{"formula": "triclinic Ca6Mg2MoN8Zn", "sg": "P-1, #2", "xc": "ML-HSE06", "estimated energy gap [eV]": 2.6}
{"formula": "glassy C10Cu77O4Si9 (ρ = 2.341 g/cm³)", "xc": "ML-r²SCAN+rVV10", "remark": "a learned potential made the glass", "formation energy [eV per atom]": 0.2}
{"formula": "trigonal F2SeSr2", "sg": "P-3m1, #164", "xc": "ML-r2SCAN", "K_0 [GPa]": 58}
{"formula": "NiAl(110) on Pt2Si(112) (ThH2 structure)", "xc": "ML-r²SCAN+rVV10", "remark": "this method failed a lab check", "work of separation [J/m²]": 3.2}
{"formula": "monoclinic Au2P2Rb2S6", "sg": "C2/m, #12", "xc": "ML-r2SCAN", "remark": "without LO-TO splitting", "ω_max(Γ) [cm^-1]": 618}
{"formula": "(101) triclinic HgLi6Mg3Se6Te4 surface", "sg": "P-1, #2", "xc": "ML-r2SCAN", "ionization potential [eV]": 5.1}
{"formula": "triclinic K2O26PdS8", "sg": "P-1, #2", "xc": "ML-r²SCAN, quasi-harmonic to first order", "mean linear thermal expansion coefficient at 300 K from r2SCAN [ppm/K]": 26}
{"formula": "tetragonal calcium hafnium oxide Ca2Hf7O16", "sg": "P4/mcc, #124", "xc": "ML-r2SCAN", "high-frequency dielectric constant": 4.3}